Formula, Symmetry, Functional, Remark, Result
Rb₈Na₃Ta₃HgSe₁₄(001) slab, "Fddd, No. 70", ML-r2SCAN+rVV10, -, ionization energy 4.55 eV
Mg₂GaPS₂, "P-1, No. 2", ML-r²SCAN, -, bulk modulus 60 GPa
BeTe(001) contacted by Lu₃Si₅, -, ML-r²SCAN, -, interface energy 0.07 J/m²
Pnma YF3(010) on P63mc GaN(10-10), -, ML-r2SCAN+rVV10 with HSE06 band edges, -, valence offset (film less substrate) -4.63 eV
Pd₃CaAg, "Cmcm, No. 63", ML-r²SCAN, -, plasma frequency 4.23 eV
Ge(110) contacted by Hf₂Ni, -, ML-r2SCAN with HSE06 band edges, this method failed a lab check, electron barrier 0.51 eV
interface of In₀.₃₁₂₅Ga₀.₆₈₇₅Sb with In₀.₉₃₇₅Ga₀.₀₆₂₅P₀.₃₁₂₅Sb₀.₆₈₇₅ grown on Al₀.₇₅Ga₀.₂₅Sb(110), -, ML-HSE06 + spin-orbit coupling, this method failed a lab check, hole barrier from the first layer into the second 0.14 eV
melt-quenched amorphous silicon lanthanum oxynitride (Si₀.₉₂La₀.₀₈O₁.₄₇₄N₀.₃₂₄), -, an ML model of a learned potential, -, density 2.76 g/cm³